Neural-network predictions (not calculations):

| crystal | space group | method | m_h [m₀] |
|---|---|---|---|
| Cu2Hg(SO3)2·2H2O | #14 | ML-r²SCAN | 11.6 |